glassy Sb66As22S12 by ML-r2SCAN+D3 (remark: a learned potential made the glass) → predicted gap without tail states 1.05 eV